Learned estimates of DFT results for known or invented materials:

ML-r²SCAN with HSE06 band edges gives a Eu atom occupying a Sr lattice site in Ca11MgO16Sr4 [I4/mmm, No. 139] (growth conditions giving the lowest defect formation energy) (remark: further charges may be stable) a defect formation energy with E_F halfway between the VBM and CBM of -0.46 eV.
ML-r²SCAN+rVV10 with HSE06 band edges gives a La atom occupying a Ca lattice site in BaCa5S6 [C2/m, No. 12] (growth conditions giving the lowest defect formation energy) (remark: further charges may be stable) a defect formation energy with E_F halfway between the VBM and CBM of -0.99 eV.